Approximate values from a learned model for materials that may not exist (not simulated directly).

crystal & space group & method & highest magnetic moment on any atom [μB] \\
\hline
BaRuB & P4/nmm & ML-r2SCAN meta-GGA & 0.076 \\